# Approximate values from a learned model for materials that may not exist

SrMg2N2 (P-3m1), Li on Mg's site, in the growth that favours it most by ML-r2SCAN with HSE06 band edges (remark: further charges may be stable) -> defect formation enthalpy with the Fermi energy at midgap 0.51 eV